Properties predicted by machine learning for possibly hypothetical materials (not calculations):

Within ML-r²SCAN, Ba4(CN2)N2 (Pnma) is found to have a mean sound speed of 1.9 km s⁻¹.
Within ML-r²SCAN, monoclinic NbPt2Bi2 (C2/m) is found to have a mean sound speed of 1.6 km s⁻¹.
monoclinic La8InAu2 (C2/m) was studied in ML-r²SCAN, where its mean sound speed equals 1.6 km s⁻¹.
ZrPd2Zn3 (P6/mmm) was studied in ML-r²SCAN, where its mean sound speed equals 2.9 km s⁻¹.
Within ML-r²SCAN, trigonal Tb2FeCoPt2 (P3) is found to have a mean sound speed of 2.0 km s⁻¹.
Within ML-r²SCAN, rhombohedral SrGa3Ag8 (R3m) is found to have a mean sound speed of 1.7 km s⁻¹.
Within ML-r²SCAN+rVV10, tetragonal SnLa4Se5 (I4/m) is found to have a mean sound speed of 2.5 km s⁻¹.
Within ML-r²SCAN, orthorhombic PRh2Al5 (Immm) is found to have a mean sound speed of 3.6 km s⁻¹.
Within ML-r²SCAN, Ho8Tl3Cu4Pd2 (C2/m) is found to have a mean sound speed of 1.9 km s⁻¹.
Within ML-r²SCAN+rVV10, Cd2Hg3F14 (P1) is found to have a mean sound speed of 1.5 km s⁻¹.
Within ML-r²SCAN, monoclinic Ca5Cu4 (C2/m) is found to have a mean sound speed of 2.4 km s⁻¹.
Within ML-r²SCAN, monoclinic SrAg2CuF6 (P21/c) is found to have a mean sound speed of 1.9 km s⁻¹.
orthorhombic NiIrSb2 (Pnnm) was studied in ML-r²SCAN, where its mean sound speed equals 2.6 km s⁻¹.
Within ML-r²SCAN, orthorhombic TaVP (Pnma) is found to have a mean sound speed of 3.8 km s⁻¹.
tetragonal CeOSi (P4/nmm) was studied in ML-r²SCAN, where its mean sound speed equals 3.2 km s⁻¹.
Within ML-r²SCAN, KPt2AgAu2 (Cmmm) is found to have a mean sound speed of 2.0 km s⁻¹.
Within ML-r²SCAN, cubic TiPdAuBa (F-43m) is found to have a mean sound speed of 1.5 km s⁻¹.
GeHfSnO6 (P42nm) was studied in ML-r²SCAN+U, where its mean sound speed equals 4.3 km s⁻¹.
Rh2PtZnB (I4/mmm) was studied in ML-r²SCAN, where its mean sound speed equals 2.9 km s⁻¹.
Ti6NbMo2 (P-3m1) was studied in ML-r²SCAN, where its mean sound speed equals 2.7 km s⁻¹.
monoclinic Pd3As11 (Cm) was studied in ML-r²SCAN, where its mean sound speed equals 2.6 km s⁻¹.
WCo5As4 (P4/m) was studied in ML-r²SCAN, where its mean sound speed equals 3.1 km s⁻¹.
orthorhombic C8H4N4O2Pb (C2221) was studied in ML-r²SCAN+rVV10, where its mean sound speed equals 1.8 km s⁻¹.
Within ML-r²SCAN, rhombohedral Ca3In(BO3)3 (R-3) is found to have a mean sound speed of 3.9 km s⁻¹.
monoclinic Sr2Ga3Ge2 (C2/m) was studied in ML-r²SCAN, where its mean sound speed equals 2.6 km s⁻¹.
CaCuGa4 (Cmcm) was studied in ML-r²SCAN, where its mean sound speed equals 2.8 km s⁻¹.
Within ML-r²SCAN, triclinic BaCa4In5Ru2Rh (P1) is found to have a mean sound speed of 2.2 km s⁻¹.
Zr9Zn3Ga6NiIr2 (Amm2) was studied in ML-r²SCAN, where its mean sound speed equals 3.2 km s⁻¹.
monoclinic ReO2Br3 (P21/c) was studied in ML-r²SCAN+rVV10, where its mean sound speed equals 1.4 km s⁻¹.
monoclinic La6Ir2Sn7 (C2/m) was studied in ML-r²SCAN, where its mean sound speed equals 2.2 km s⁻¹.
Y2AgB (R-3m) was studied in ML-r²SCAN, where its mean sound speed equals 2.7 km s⁻¹.
Within ML-r²SCAN, orthorhombic SrScAu2In4 (Amm2) is found to have a mean sound speed of 2.2 km s⁻¹.